# A fitted model's guesses for possibly hypothetical materials (not first-principles results)

When Bi2MnTlO6 (P1) is calculated with ML-r2SCAN+U and HSE06, the largest shear thickness coupling k2 is 27.6 %.

When AgBeGaSe3 (Cm) is calculated with ML-r2SCAN+rVV10 and r2SCAN, the largest shear thickness coupling k2 is 0.8 %.

We ran ML-r2SCAN and HSE06 on Tb3TcO7 (R3) and found that its largest shear thickness coupling k2 is 3.1 %.

We ran ML-r2SCAN+U and HSE06 on TiAs2P14W7O56 (Fdd2) and found that its largest shear thickness coupling k2 is 1.1 %.

We ran ML-r2SCAN+rVV10 and r2SCAN on ordered Mg0.5Zn0.5Se (Cm) and found that its largest shear thickness coupling k2 is 1.4 %.

We ran ML-r2SCAN+rVV10 and r2SCAN on MgCdSe2 (Cm) and found that its largest shear thickness coupling k2 is 3.4 %.

When MnFe2Co3Bi6O18 (P-4) is calculated with ML-r2SCAN+U and HSE06, the largest shear thickness coupling k2 is 9.2 %.

We ran ML-r2SCAN+rVV10 and r2SCAN on YAgSe2 (Pmn2_1) and found that its largest shear thickness coupling k2 is 2.0 %.

We ran ML-r2SCAN on NaY3SiS7 (P63) and found that its largest shear thickness coupling k2 is 24.9 %.

We ran ML-r2SCAN on K4CdV5O15Cl (P4) and found that its largest shear thickness coupling k2 is 10.1 %.

We ran ML-r2SCAN on Tl3GaAl2Se6 (C2) and found that its largest shear thickness coupling k2 is 8.1 %.

When Ca8MgNi8F34 (Cmc21) is calculated with ML-r2SCAN+U and HSE06, the largest shear thickness coupling k2 is 0.2 %.